According to ML-DFT (r2SCAN), IrRuVMg in F-43m has a reflectance (650 nm) of 65 %.
According to ML-DFT (r2SCAN), YPt2GeSn in P4/nmm has a reflectance (650 nm) of 53 %.
According to ML-DFT (r2SCAN), AuNi2ZnBa4N2 in P4mm has a reflectance (650 nm) of 42 %.
At the ML-DFT (r2SCAN) level, Cu2Pd6B in Fm-3m shows a reflectance (650 nm) of 65 %.
According to ML-DFT (r2SCAN), Au2Pt3Pd3Zn5Sc4 in P-3m1 has a reflectance (650 nm) of 65 %.
At the ML-DFT (r2SCAN) level, Mg4AlNi2P4Ru in R3m shows a reflectance (650 nm) of 38 %.
According to ML-DFT (r2SCAN), SnPdAuGe2 in I-4m2 has a reflectance (650 nm) of 68 %.
At the ML-DFT (r2SCAN) level, Rh2TaGe in P4_2/nbc shows a reflectance (650 nm) of 56 %.
At the ML-DFT (r2SCAN) level, Zn11Sr3 in Immm shows a reflectance (650 nm) of 68 %.
At the ML-DFT (r2SCAN) level, Pd2MnGa in P4/mmm shows a reflectance (650 nm) of 56 %.
According to ML-DFT (r2SCAN), OInAl3 in I-4m2 has a reflectance (650 nm) of 73 %.
According to ML-DFT (r2SCAN), Re2Ti4ScZrN8 in Cc has a reflectance (650 nm) of 55 %.
According to ML-r2SCAN+rVV10, RhMo4GeTe2 in R3m has a reflectance (650 nm) of 52 %.
According to ML-DFT (r2SCAN), MgNbTeMoRu in I4/mmm has a reflectance (650 nm) of 53 %.
According to ML-DFT (r2SCAN), ScRuIn2 in Cmcm has a reflectance (650 nm) of 51 %.
At the ML-DFT (r2SCAN) level, Pd2Ba in Fd-3m shows a reflectance (650 nm) of 53 %.